These calculated values have been blurred a little, so none is exact

Within approximate HSE06, the Lu_Hf-Ti_Hf complex in monoclinic HfO2 (space group P21/c) is found to have a position of the +1/0 level above the VBM of 0.71 eV.